# Output of a DFT surrogate for materials that may not exist (not first-principles results)

Crystal & Space group & Case & Functional & Result \\
\hline
BHO & P-43m & - & ML-r2SCAN meta-GGA & average LTC at room temperature excluding isotope scattering, from r2SCAN Boltzmann transport calculations 21.8 W/m·K \\
lithium orthothioborate & Pnma & - & ML-r2SCAN+rVV10 & average LTC at room temperature excluding isotope scattering, from r2SCAN Boltzmann transport calculations 2.97 W/m·K \\
Mg2Co3AlS8 & R-3m & at 300 K & ML-r2SCAN meta-GGA & κ$_{lat}$ without phonon-isotope scattering 18.2 W/m·K \\
BMnO$_{5}$Y & P2$_{1}$/c & temperature: 300 & ML-r2SCAN meta-GGA & average LTC at room temperature excluding isotope scattering, from r2SCAN Boltzmann transport calculations 10.1 W/m·K \\
AlBiO$_{3}$ & R3c & temperature: 300 & ML-r2SCAN meta-GGA & average LTC at room temperature excluding isotope scattering, from r2SCAN Boltzmann transport calculations 5.0 W/m·K \\
FGaS & P2/m & at a temperature of 300 K & ML-r2SCAN meta-GGA & κ$_{lat}$ without phonon-isotope scattering 4.4 W/m·K \\
GeNaO$_{10}$Ra$_{3}$RuTi & P2$_{1}$ & at a temperature of 300 K & ML-r2SCAN meta-GGA & κ$_{lat}$ without phonon-isotope scattering 2.06 W/m·K \\
AlCa$_{2}$PSi & P2$_{1}$/m & at a temperature of 300 K & ML-r2SCAN meta-GGA & κ$_{lat}$ without phonon-isotope scattering 3.22 W/m·K \\